To the reader: each result here is what a machine-learned model estimates the named functional would give, not a calculation or measurement. Some random noise has been added.

The value we adopt for the estimated DFT-r2SCAN bulk-to-interface segregation energy of Tl (hcp) on Ge(110) with an extra Au atom between lattice sites at the interface (remark: an idealized interface) is -2.8 eV.
With estimated DFT-r2SCAN, the work of separation after relaxation for an overlayer of In(101) on HfSi(111) (FeB structure) with C at a dose of 1.0e15 cm^-2 at the buried interface (remark: not checked against measurements) is 0.8 J m⁻².
The estimated DFT-r2SCAN functional places the work of separation for the In(101)/Ta-terminated Ta2N(0001) (ε-Fe2N structure) boundary decorated with F at an areal density of 9.1 nm^-2 (remark: not checked against measurements) at about 0.64 J m⁻².
Going by estimated DFT-HSE06, the binding energy (positive if they attract) (between neutral defects) for the In_Mo–Si_S complex in 2H-moly disulfide should be about 0.7 eV.
For the Ta(110)/YF3(111) (β-YF3 structure) stack with O at an areal density of 11.8 nm^-2 between the layers (remark: not checked against measurements), the separation energy per unit area (after relaxation, impurity kept on the side that minimizes the energy) expected from estimated DFT-r2SCAN is about 0.7 J m⁻².
With exchange and correlation described by estimated DFT-HSE06, the Eb (positive means attraction) for neutral defects for the complex formed by a phosphorus-on-silicon substitution and a selenium-on-carbon substitution in 4H-SiC is about 1.7 eV.
Note on W(110) bonded to MgO(110) (rock salt structure) with H at 13.4 atoms per nm² in between (remark: not checked against measurements): work of separation after relaxation with estimated DFT-r2SCAN is about 0.7 J m⁻².
Checked the estimated DFT-r2SCAN interface segregation energy (lowest-energy interface site minus semiconductor bulk site) for Co at an interstitial site at the plane of contact between HfSi (FeB type) and SiGe(100) (remark: an idealized interface) and got about -3.0 eV.
For Ca_{Si}-Pt_{i} in Si (silicon), estimated DFT-HSE06 gives the binding energy (positive if they attract) (between neutral defects) as 3.06 eV.
In estimated DFT-r2SCAN, the separation energy per unit area (after relaxation, impurity kept on the side that minimizes the energy) associated with Al-terminated Ti2AlC(0001) (211 MAX structure) covered first with an amount of Cl equivalent to 0.59 ML and then with TiN(001) (remark: not checked against measurements) is 0.80 J m⁻².
According to estimated DFT-HSE06, the binding energy (positive if they attract) (between neutral defects) for Be on Mg's site next to Fe on Mg's site in MgO (Fm-3m) equals about 0.98 eV.
Modelling the Cu(001)/SnO(001) (litharge structure) interface after the addition of O at an areal density of 7.0 nm^-2 (remark: not checked against measurements) with estimated DFT-r2SCAN, one finds that the film-substrate work of separation (including relaxation, with the impurity remaining on the surface where it is more stable) is 1.1 J m⁻².
For a system consisting of interstitial Mo located at the Si(100)/Sc3Si5 (AlB2 type with ordered vacancies) boundary (remark: an idealized interface), the estimated DFT-r2SCAN segregation energy per atom (most stable interface position minus a position inside the semiconductor) is about -2.08 eV.
As for the NiAl(110)/Si-terminated Ti3SiC2(0001) (312 MAX structure) stack with S at an areal density of 6.7 nm^-2 between the layers (remark: this method has passed no lab check, and failed one on pairs that react), the work of separation (relaxed separated slabs minus the joined interface, per unit area, with the impurity on its preferred side) with estimated r²SCAN+rVV10 comes out at 1.1 J m⁻².
For an interface holding 1.0e15 atoms/cm² of Si between Al(111) and TiSi2(010) (C49 structure) (remark: not checked against measurements), the interfacial work of separation at the estimated DFT-r2SCAN level of theory is 1.39 J m⁻².
With estimated DFT-HSE06, the association energy for neutral pair from neutral constituents (energy cost of separating the pair) for a Co–Mn defect pair (Co(i)–Mn(i)) in diamond cubic Si (Fd-3m, No. 227) is about 1.6 eV.
Property: energy of segregation (dopant at the optimal interface site minus dopant in the semiconductor); system: one Te atom in place of a host Si atom located at the Si(100)/Sc3Si5 boundary (remark: an idealized interface); estimated DFT-r2SCAN value: about -3.0 eV.
